Machine-learned estimates follow: all values approximate what the named method would give, and none is a calculation or measurement. Some random noise has been added.

Entry for Cu(111) on rhombohedral MoB2-type MoB2(10-14) with 5.7e14 atoms/cm² of Cl where the two meet (remark: not checked against measurements): ML-DFT-r2SCAN relaxed work of adhesion = 0.3 J/m^2.
The ML-DFT-r2SCAN relaxed work of separation for the Cu(001)/TiSi-terminated Mn5Si3-type Ti5Si3(0001) interface after the addition of 5.2 H atoms per square nanometre (remark: not checked against measurements) is about 2.1 J/m^2.
In the case of the complex formed when the Fe_i defect joins a vacancy with four P on neighbouring lattice sites in diamond-cubic germanium, the capture energy (drop in energy on adding one neutral interstitial to the neutral cluster) from ML-DFT-HSE06 is 4.0 eV.
Within the ML-DFT-HSE06 approximation, the binding energy of the complex (positive = bound) for neutral pair from neutral constituents for Cu_i–W_i in θ-Al2O3 takes the value -0.21 eV.
The short answer is that the ML-DFT-r2SCAN work of separation for an interface holding 12.2 atoms of C per square nanometre between TiN(001) and molybdenum disilicide-type WSi2(001) (remark: not checked against measurements) is 0.03 J/m^2.
In this work, the binding energy (positive if they attract) (between neutral defects) for Re on Si's site next to interstitial Na in diamond cubic Si (Fd-3m) at the ML-DFT-HSE06 level is 1.7 eV.
The minimum segregation energy (interface minus semiconductor interior, at the most favourable site) obtained with ML-DFT-r2SCAN for O at an interstitial site at the Si(111) face beneath a layer of ZrGe (FeB type) (remark: an idealized interface) is about -0.7 eV.
Density functional theory with ML-DFT-HSE06 puts the binding energy for neutral defects (energy released on pairing) for Zr(Si)-Ba(Si) in zinc-blende GeSi (chemically ordered alloy) at about 0.8 eV.
The bulk-to-interface segregation energy obtained with ML-DFT-r2SCAN for one C atom in an interstitial position where TiC meets Si(111) (remark: an idealized interface) is -3.09 eV.
Note on the defect in diamond-cubic Ge (Fd-3m) made by adding the W_i defect to the dopant-decorated vacancy PV (remark: all defects neutral): binding energy of the added interstitial with ML-DFT-HSE06 is 3.4 eV.
The interfacial dopant segregation energy for B substituting for Si at the Si(001) face beneath a layer of Hf5Ga3 (remark: an idealized interface), according to ML-DFT-r2SCAN, is -2.26 eV.
The ML-DFT-HSE06 prediction for the binding energy (neutral defects, energy cost of separating the pair) of Sn on Si's site next to interstitial Zr in HfSiO4 (I41/amd) is 2.76 eV.
Evaluating the binding energy (positive if they attract) (between neutral defects) for H on S's site next to interstitial Ta in zinc-blende ZnS (F-43m) with ML-DFT-HSE06 gives 2.88 eV.
Note that the ML-DFT-HSE06 binding energy (positive if they attract) (between neutral defects) for Sb on Si's site next to Sc on Ge's site in zinc-blende SiGe (F-43m, an ordered alloy) is about 1.92 eV.
The table lists the ML-DFT-r2SCAN best-site segregation energy for an interstitial Al atom at the interface between HfGa3 and Si(110) (remark: an idealized interface) as -1.66 eV.
Density functional theory with ML-DFT-HSE06 puts the neutral-interstitial binding energy for a dopant-vacancy complex of composition C4V in diamond cubic Si (Fd-3m) with the N_i defect attached at about 1.8 eV.
